Compound & Symmetry & Functional & G [GPa] \\
\hline
NdEr3S6 & P21/m & ML-r2SCAN & 39.0 \\